Compound, Space group, Case, Method, Remark, Result
Sr3Sb6MoIr2O24, R3, "O vacancy, in the growth that favours it most", ML-r2SCAN with HSE06 band edges, further charges may be stable, energy of formation for net charge 0 with the electron chemical potential at the VBM 1.78 eV
orthorhombic Ca6Ba5Dy, #71, -, ML-DFT-r2SCAN, -, σ_abs/V for a small spherical nanoparticle in water at λ = 700–1350 nm 7.90 μm²/μm³
tetragonal Ga5Rh6Sn, #100, -, ML-DFT-r2SCAN, -, σ_abs/V for a small spherical nanoparticle in water at λ = 400–700 nm 16.3 μm²/μm³
tetragonal LaAgCr2O8, #119, -, ML-DFT-r2SCAN, -, F_vib(100 K) 64.2 meV/atom
K2ZnTiSe2S2, Fmm2, -, ML-r2SCAN+rVV10 and r2SCAN, -, highest polar LO phonon frequency 442 cm-1
hexagonal Pd2SnSb, #187, -, ML-DFT-r2SCAN, -, absorptance averaged over the solar spectrum in the opaque limit 31.2 %
monoclinic Cu3GeSe2S2, #5, -, ML-DFT-r2SCAN, -, S-wave velocity V_S 2.40 km s⁻¹
Li9La4Ag3Se12, P21/m, -, ML-DFT-r2SCAN, -, mean polar LO phonon energy 27.6 meV
Y3Ti2Ga2B6Rh11, F-43m, -, ML-DFT-PBEsol, -, DOS at the Fermi level 0.508 per eV per atom
monoclinic Pt3Pd4Al2, #12, -, ML-DFT-r2SCAN, -, S-wave velocity V_S 2.11 km s⁻¹
tetragonal LaGaZnSn2, #129, -, ML-DFT-r2SCAN, -, σ_abs/V for a small spherical nanoparticle in water at λ = 400–700 nm 11.2 μm²/μm³
orthorhombic Co7Cu2Ni3Pt13, #65, -, ML-DFT-r2SCAN, -, largest gap in the vibrational density of states (VDOS) 0 cm-1